Estimates, from a fitted model

For each compound: ML-estimated melting point T_m [K]; ML-estimated thermal expansion coefficient [10⁻⁶/K]; ML-estimated highest optical phonon frequency [meV]; ML-estimated compression modulus [GPa]
Ti-Mn compound Ti₀.₈₃Mn₂.₁₇ is 1577, 15, 40, 130
K₃Au₂IBr₈ is 654, 39, 29, 14
KTiON is 1526, 14, 110, 80
aluminum thallium telluride AlTlTe₂ is 1146, 14, 42, 23
RbSb(PSe₃)₂ is 772, 20, 54, 19
titanium indium copper sulfide TiIn₂CuS₆ is 1208, 13, 49, 62
PrPbBr₃Cl₂ is 804, 25, 27, 28
MnRu8 is 2259, 8, 32, 280